# Machine-learning estimates (not first-principles results)

Crystal & Space group & System & Theory & Remark & E$_{form}$ (E$_{F}$ at midgap) [eV] \\
\hline
La$_{3}$Mn$_{2}$P$_{3}$RuS$_{6}$ & P2$_{1}$/c & S-site Br, in the growth that favours it most & ML-r2SCAN with HSE06 band edges & further charges may be stable & 0.9 \\